Estimates for ideal, clean interfaces

estimated r2SCAN+rVV10 run on hexagonal Co(101̄1)/monoclinic Nb₂Se₃(101̄) junction finished: work of separation = 1.64 J/m^2
estimated r2SCAN+rVV10 run on R-3m Cs2O(0001) on Fm-3m K2Se(111) finished: work of separation = 0.15 J/m^2
estimated r2SCAN+rVV10 run on CsCl-type PrCd(111)/cubic TiIr₃(111) junction finished: work of separation = 3.42 J/m^2
estimated r2SCAN+rVV10 run on rock-salt HoAs(100)/cubic ScAs(100) junction finished: work of separation = 0.8 J/m^2
estimated r2SCAN+rVV10 run on orthorhombic HfSi₂(010)/rhombohedral SnSb₂Te₄(0001) junction (remark: this method failed a lab check: work of separation) finished: work of separation = 1.44 J/m^2
estimated r2SCAN+rVV10 run on CsCl-type SmRh(111)/hexagonal perovskite Ba₅Ta₄O₁₅(0001) junction (remark: this method failed a lab check: work of separation) finished: work of separation = 1.67 J/m^2
estimated r2SCAN+rVV10 run on P21/c MoO2(010) on P-1 CaGe2O5(010) (remark: this method failed a lab check: work of separation) finished: work of separation = 1.27 J/m^2
estimated r2SCAN+rVV10 run on cubic MgPd(100)/ferroelectric orthorhombic ZrO₂(100) junction (remark: this method failed a lab check: work of separation) finished: work of separation = 1.46 J/m^2
estimated r2SCAN+rVV10 run on bcc Mo(110)/orthorhombic NiGe(011) junction finished: work of separation = 3.39 J/m^2
estimated r2SCAN+rVV10 run on C2/m TaTe2(20-1) on F-43m ErNiSb(110) (remark: this method failed a lab check: work of separation) finished: work of separation = 1.03 J/m^2
estimated r2SCAN+rVV10 run on hexagonal Zn(0001)/pyrochlore Bi₂Ru₂O₇(111) junction finished: work of separation = 1.33 J/m^2
estimated r2SCAN+rVV10 run on fcc Au(100)/rhombohedral KErS₂(101̄4) junction (remark: this method failed a lab check: work of separation) finished: work of separation = 0.99 J/m^2